Estimates, from a fitted model

For each compound: ML-estimated highest phonon frequency [cm⁻¹]; ML-estimated room-temperature thermal conductivity [W/(m K)]
lithium tetrahydridogallate 1901, 3.40
Ni$_2$Ce$_2$Ge$_3$ 262, 4.20
La$_2$MgPbO$_6$ 643, 3.04
BiTeAu 143, 0.89
CsLiSeO4 949, 1.26
Mg$_2$InSbO$_6$ 708, 8.1
CaIr$_{0.56}$Rh$_{0.44}$O$_3$ 674, 3.22
YTaB$_4$ 838, 51
Lu$_4$O$_{16}$Ti$_5$ 814, 2.12
BaFe$_{0.99}$Bi$_{0.01}$O$_{2.62}$ 695, 3.22
Pd2RuH6 1462, 18.6
manganese monobromide 216, 2.43
Na$_3$O$_4$V 860, 2.62
Pr$_2$Ir$_2$S$_7$ 380, 3.29
CrSO$_4$ 1191, 6.0
Nb3Br7.2Pt0.8 322, 1.05
La$_2$Ru 171, 2.54
CaIr$_{0.28}$Pt$_{0.72}$O$_3$ 672, 4.50
Ta$_3$Er$_2$N 478, 11.3
Sn$_3$Rh 209, 11.0
CdSb$_2$O$_4$ 676, 1.82
Rb$_2$SrP$_4$O$_{12}$ 1212, 1.25
Sc$_{0.01}$Y$_{0.99}$H$_{1.92}$ 1152, 40.0
ZrSe$_{1.94}$Mn$_{0.06}$O$_6$ 931, 2.56
SrCuCo2 277, 17.8
GdCr3(LaO3)4 719, 2.88
CsMgF3 460, 2.28
Sr$_9$Sn$_3$N$_2$ 279, 0.88
Sc$_2$AlSn$_6$ 243, 25.9
P3121 BaCuO2 570, 2.43
Hf$_{0.7}$Zr$_{0.3}$SiO$_4$ 1029, 9.5
Cd$_{0.07}$Zn$_{0.93}$Se 222, 6.4